* In₀.₅Al₀.₃₁₂₅Ga₀.₁₈₇₅As/Al₀.₁₂₅Ga₀.₈₇₅As₀.₃₁₂₅Sb₀.₆₈₇₅ heterojunction, pseudomorphic on In₀.₃₇₅Ga₀.₆₂₅As(001): ML-HSE06+SOC (remark: this method failed a lab check) hole barrier from the first layer into the second -0.76 eV
* SiGe (6.25% Ge)/InAlAs (12.5% In) heterojunction, pseudomorphic on Ge(001): ML-HSE06+SOC (remark: this method failed a lab check) hole barrier from the first layer into the second 0.39 eV
* ZnCdTe (50% Zn)/In₀.₃₁₂₅Al₀.₂₅Ga₀.₄₃₇₅As₀.₇₅Sb₀.₂₅ heterojunction, pseudomorphic on InP(001): ML-HSE06+SOC (remark: this method failed a lab check) hole barrier from the first layer into the second 0.05 eV
* Al₀.₀₆₂₅Ga₀.₉₃₇₅As₀.₁₂₅Sb₀.₈₇₅/AlSb heterojunction, pseudomorphic on In₀.₈₅Ga₀.₁₅As(110): ML-HSE06+SOC (remark: this method failed a lab check) hole barrier from the first layer into the second 0.28 eV